Formula  Symmetry  Functional  Result
tetragonal Sb₂MnO₆  #136  ML-r2SCAN+U  maximum phonon gap width Δω_max 56 cm-1
Tl2Na2USe4  C2/m  ML-r2SCAN+rVV10  μ_0M_s 0.107 T
trigonal Y₂H₂Br₃Cl  #156  ML-r2SCAN+rVV10  electron effective mass along the c axis 3.3 m_e
tetragonal ZrFe₂Au  #139  ML-DFT-r2SCAN  interband contribution to ε2 at 1.25 eV 28.7